Estimates from a network trained on simulations for known or invented materials:

[ML-r2SCAN meta-GGA] rhombohedral Y8GeSe3S3 [R-3m, rhombohedral]: plasma frequency = 2.61 eV
[ML-r2SCAN meta-GGA] cubic YbGe [Pm-3m, cubic]: plasma frequency = 4.81 eV
[ML-r2SCAN meta-GGA] La9Tl3CoAg [I4/mcm]: plasma frequency = 1.78 eV
[ML-r2SCAN meta-GGA] cubic PtAgZn2 [Fm-3m, cubic]: plasma frequency = 8.49 eV